# Predictions of a model fitted to DFT for known or invented materials (not calculations)

| compound | symmetry | theory | estimated E<sub>gap</sub> [eV] |
|---|---|---|---|
| OF | C2/c | ML-HSE06 | 5.06 |
| Zn7In16PbSe16O16 | Cm | ML-HSE06 | 1.24 |
| NaMg<sub>2</sub>NSe | P-1 | ML-HSE06 | 2.55 |
| monoclinic IrCl₆F₂ | P2₁/m | ML-G0W0 with spin-orbit coupling | 1.67 |
| InCrSe3 | P21/m | ML-HSE06 | 1.00 |
| MgCuNiSnO<sub>4</sub> | P2<sub>1</sub>/c | ML-DD-r²SCANH with spin-orbit coupling | 2.10 |
| K6FeSb5S12 | C2 | ML-HSE06 | 2.02 |
| K<sub>2</sub>PbF<sub>8</sub> | P-3m1 | ML-HSE06 | 4.17 |
| Be<sub>8</sub>Al<sub>6</sub>Hg<sub>2</sub>Te<sub>11</sub>Se<sub>6</sub> | I4<sub>1</sub>md | ML-HSE06 | 2.30 |
| Ni<sub>7</sub>Mn<sub>23</sub>O<sub>40</sub> | C2 | ML-HSE06 | 1.42 |
| MnNb2S6 | Cmc21 | ML-HSE06 | 0.00 |
| VBrF<sub>2</sub> | P1 | ML-HSE06 | 2.74 |
| tetragonal Ba₃HfRuO₇ | I4mm | ML-HSE06 | 0.28 |
| C<sub>11</sub>H<sub>5</sub>Ta<sub>3</sub>O<sub>4</sub> | P-1 | ML-HSE06 | 2.39 |
| Ca2Sc8Pt9 | P4/mmm | ML-HSE06 | 0.00 |
| Mn<sub>2</sub>ZnTe<sub>3</sub>O<sub>12</sub> | Pbcn | ML-HSE06 | 2.34 |